Estimates for ideal, clean interfaces

Formula	Theory	Remark	Ideal work of separation (W_sep) [J m⁻²]
monoclinic Ag2SiS3(001) covered by cubic Sc3InN(110)	ML-r2SCAN+rVV10	this method failed a lab check: work of separation	2.1
orthorhombic Y3Ge4(001) covered by L12 NbRh3(111)	ML-r2SCAN+rVV10	-	3.2